# Values estimated by a neural network for possibly hypothetical materials (not first-principles results)

ML-r2SCAN run on B9BeMgRb2Se10 (Pc, monoclinic) finished: CBM effective mass = 0.85 m_e
ML-r2SCAN run on AgBeLa2O7P (C2/c, monoclinic) finished: CBM effective mass = 0.77 m_e
ML-r²SCAN+rVV10 run on Ge5Se4S (R3m) finished: CBM effective mass = 0.273 m_e
ML-r²SCAN+rVV10 run on Rb2ZrSe3 (P21/c) finished: CBM effective mass = 1.10 m_e
ML-r2SCAN run on ordered Cs0.5Na0.5CuO2 (Amm2, orthorhombic) finished: CBM effective mass = 1.83 m_e
ML-r2SCAN run on BaCaCl2H4Sr (Cm, monoclinic) finished: CBM effective mass = 0.76 m_e
ML-r²SCAN+rVV10 run on Ca3Tl6IBr13N2 (Pmm2) finished: CBM effective mass = 1.43 m_e
ML-r²SCAN+U+rVV10 run on CdCl6LiV (C2, monoclinic) finished: CBM effective mass = 12.3 m_e
ML-r2SCAN run on lanthanum oxide nitrate (LaO(NO3)) (P4mm, tetragonal) finished: CBM effective mass = 5.8 m_e
ML-r²SCAN+rVV10 run on Si11H16ClN3O6Au2 (P-1) finished: CBM effective mass = 1.79 m_e
ML-r²SCAN+rVV10 run on CsRbCd2As2Cl6F6 (P-1) finished: CBM effective mass = 2.68 m_e
ML-r2SCAN run on BaGe4O12Zn3 (Im-3, cubic) finished: CBM effective mass = 0.245 m_e
ML-r²SCAN+rVV10 run on Br6LiRb2Yb (Fm-3m, cubic) finished: CBM effective mass = 11.1 m_e
ML-r2SCAN run on potassium tetraoxotechnetate(VII) (KTcO4) (Pbca, orthorhombic) finished: CBM effective mass = 8.9 m_e
ML-r²SCAN+rVV10 run on Cl4KNaSr (Imma, orthorhombic) finished: CBM effective mass = 0.47 m_e
ML-r2SCAN run on As3CsO8 (C2/c, monoclinic) finished: CBM effective mass = 0.50 m_e